# ML estimates for materials that may not exist (not simulated directly)

At the ML-r²SCAN level, PbFeCr2F8 (101) [P-1] (from the bulk band edges) shows an ionisation energy of 4.38 eV.
At the ML-r²SCAN+rVV10 level, RbAuUS3 (130) [Cmcm] (from the bulk band edges) shows an ionisation energy of 4.30 eV.